Estimates from a network trained on simulations for known or invented materials.

When ruthenium containing dissolved lithium at 450 kelvin is calculated with ML-r²SCAN, the grain boundary segregation free energy is -0.52 eV.